# Surrogate-model predictions (not calculations)

Compound  Space group  System  Theory  Ionization potential [eV]
ZnIn2SiSb4  I-42m, No. 121  (101) surface plane, from the bulk band edges  ML-hybrid DFT (HSE06)  4.68
BaY2O4  Pnma, No. 62  (100) surface plane, from the bulk band edges  ML-hybrid DFT (HSE06)  4.00
ThSiC2  P2_12_12_1, No. 19  (010) surface plane, from the bulk band edges  ML-DFT (r2SCAN)  3.78
Y2O2(CN2)  P63/mmc  (21-30) surface, from the bulk band edges  ML-hybrid DFT (HSE06)  6.24
Np10S19  P1  (01-2) surface, from the bulk band edges  ML-hybrid DFT (HSE06)  5.82
RbBS2  C2/c, No. 15  (010) surface plane, from the bulk band edges  ML-r2SCAN+rVV10  4.83
double perovskite Ba2CaTeO6  -  (100) surface plane, from the bulk band edges  ML-hybrid DFT (HSE06)  5.58
AlMoO4F  C2/m, No. 12  (20-1) surface plane, from the bulk band edges  ML-DFT (r2SCAN)  9.66